TiPd4Zn3 [Im-3m]; ML-r²SCAN; ωp 4.2 eV
bcc Li(110) deposited on cubic La2Hf2O7(110); ML-r²SCAN+rVV10 (remark: this method failed a lab check); ideal work of separation 0.9 J/m²
Cs2KRb3Ag6As4 [Amm2], point defect K_i; an ML model of the study of a defect (r²SCAN+rVV10, against HSE06's band edges) (remark: further charges may be stable); defect formation energy at mid-gap under the most favorable growth conditions 1.2 eV
a-Al0.64Ge0.26Sc0.1O1.63; an ML model of a learned potential; density ρ 3.3 g cm⁻³
Ni3RhSi4 [Pm], (101) surface; ML-r²SCAN; energy of hydrogen adsorption with the regularized-restored SCAN (r²SCAN) functional -0.7 eV
LiCu2PS4 [I-42m], (110) surface; ML-RPBE; ΔE_ads(COOH) at the RPBE level 0.1 eV
La2CuBIr3Rh3 [I4/mmm]; ML-r²SCAN; room-temperature resistivity 27 uOhm cm
a-Nb0.63Zr0.22Ga0.15O2.24; ML-r²SCAN+rVV10 (remark: a learned potential made the glass); density ρ 4.6 g cm⁻³